# Estimates from a network trained on simulations for known or invented materials (not calculations)

ML-r2SCAN run on monoclinic LiMg2InF8 (space group P2/c, #13) finished: electron mass (along c) = 0.66 m_e